Values estimated by a neural network for possibly hypothetical materials (not simulated directly)

RuIn8 (I4/mmm, No. 139) | ML-r2SCAN meta-GGA | elastic constant C33 70 GPa
MgRh3(SO4)6 (R3) | ML-r2SCAN meta-GGA | cohesion energy 4.46 eV per atom
WCdVF10 (R3, No. 146) | ML-r2SCAN+U | predicted dE_g^dir/d ln V 0.10 eV
RhMgF6 (P312, No. 149) | ML-r2SCAN meta-GGA | Poisson's ratio 0.265
InAgHf (P-62m, No. 189) | ML-r2SCAN meta-GGA | cohesion energy 3.91 eV per atom
SeAu2Zn (I4/mmm, No. 139) | ML-r2SCAN meta-GGA | real part ε_1 of the complex permittivity for 633 nm light 4.9
Ga3MoZr4 (I4/mcm, No. 140) | ML-r2SCAN meta-GGA | absolute spin polarisation at the Fermi level 2.5 %
H34C3BrN22O5 (P21, No. 4) | ML-r2SCAN+SOC | conduction band spin-splitting energy 0.0 meV
CaN2ZnAl (I-4m2) | ML-r2SCAN meta-GGA | interband ε_2 at 2 eV 1.48
Ti2Ba3O7 (Fmm2, No. 42), substitutional Zr impurity at the Ti site, growth conditions giving the lowest defect formation energy | ML-r2SCAN with HSE06 band edges (remark: further charges may be stable) | charge-state -1 formation energy (E_F at the VB maximum) 4.13 eV
AcCo2PaO6 (R-3) | ML-r2SCAN+U shifted to the HSE06 gap | refractive index extrapolated to infinite wavelength 1.99
In0.3125Al0.6875As0.1875P0.8125/Al0.1875Ga0.8125As0.6875P0.3125 interface, (001) orientation, at the in-plane lattice constant of GaAs | ML-HSE06+SOC | predicted band gap of In0.3125Al0.6875As0.1875P0.8125 2.08 eV
C11H12BrN3O (P-1, No. 2) | ML-r2SCAN+rVV10 | speed of sound (transverse waves) 1.77 km s⁻¹
IrSnCo4GaHf (Fm-3m, No. 225) | ML-r2SCAN meta-GGA | average interband ε₂ between 800 and 2500 nm 17.1
AgNaSi2O6 (C2/c, No. 15), temperature: 300 K | ML-r2SCAN+U | heat capacity at constant volume (C_v) 2.41 MJ/(m³ K)
boron subarsenide (R-3m, No. 166) | ML-HSE06 hybrid DFT | electronic part of the polarisability (α_el) 9.9 Å³ per formula unit